Surrogate-model predictions

| Formula | Symmetry | Case | Functional | Result |
|---|---|---|---|---|
| Ga2O3 | - | Y atom at an interstitial site carrying total charge +3, β-phase | estimated r2SCAN | migration enthalpy 1.13 eV |
| ZrO2 | - | Si interstitial, q = -2, monoclinic | estimated r2SCAN | diffusion barrier 1.97 eV |
| LiTaO3 | - | Ga interstitial in the +3 charge state, rhombohedral | surrogate r2SCAN | migration enthalpy 1.76 eV |
| Si2N2O | - | interstitial Se atoms carrying total charge +1, orthorhombic | estimated HSE06 | long-range migration barrier 0.75 eV |
| diamond-cubic C | - | vacancy-mediated vanadium diffusion on the C sublattice, singly negative | ML-predicted HSE06 | migration barrier 7.88 eV |
| zircon, ZrSiO4 | - | S_int in the +2 charge state | ML-predicted r2SCAN | diffusion barrier 1.36 eV |
| ZnS | F-43m | 0 state of Cu interstitial, zinc-blende | ML-predicted r2SCAN | energy barrier for diffusion (excluding formation) 0.38 eV |
| cubic gallium(III) arsenide (GaAs) | F-43m, No. 216 | interstitial vanadium diffusion, zinc-blende, q = 0 | surrogate r2SCAN | migration barrier 1.15 eV |
| In2O3 | Ia-3 | Fe hopping via vacancies, bixbyite, on In's site, paired with a vacancy of In, charge -2 | estimated r2SCAN | migration barrier 2.14 eV |
| CaF2 | Fm-3m | mobile interstitial Pd [+2], fluorite-type | ML-estimated r2SCAN | long-range migration barrier 2.03 eV |
| bixbyite Sc2O3 | - | Ca_Sc–V_Sc complex carrying total charge -4 | ML-predicted HSE06 | kinetic barrier to long-range diffusion 2.48 eV |
| LaAlO3 | - | mobile interstitial Sb carrying total charge -1, rhombohedral | estimated HSE06 | migration barrier 0.9 eV |
| Cu2O | Pn-3m | interstitial Si, q = -2, cuprite | ML-r2SCAN | migration energy 0.88 eV |
| θ-Al2O3 | - | Ta_Al-V_Al pair with charge -2 | ML-r2SCAN | hopping barrier for long-range diffusion 2.75 eV |
| SnO | - | Hf interstitial in charge state +2, tetragonal | ML-estimated r2SCAN | migration barrier 1.33 eV |
| 3C-SiC | - | -2 state of the Re_C–V_C complex | ML-estimated HSE06 | kinetic barrier to long-range diffusion 4.45 eV |
| fcc Pt | - | H interstitial | ML-r2SCAN | activation energy for migration 0.53 eV |
| Ge | - | K in interstitial configuration in charge state +1, diamond-cubic | estimated HSE06 | rate-limiting migration barrier 1.36 eV |
| GeO2 | - | C_int [-2], rutile | ML-estimated r2SCAN | rate-limiting migration barrier 1.6 eV |
| WSe2 | P63/mmc | Hf migration by the interstitial mechanism, bulk 2H, charge +2 | ML-predicted r2SCAN | migration energy 1.74 eV |
| GaN | P63mc | interstitial Ta diffusion, wurtzite, charge +5 | ML-predicted r2SCAN | rate-limiting migration barrier 1.88 eV |
| SrTiO3 | - | Te interstitial [+6], tetragonal | estimated HSE06 | migration barrier 2.75 eV |
| rutile SnO2 | - | Zr on interstitial sites, q = +2 | ML-estimated HSE06 | migration enthalpy 1.54 eV |
| Nb | - | interstitial F atom, bcc | estimated r2SCAN | migration barrier 0.74 eV |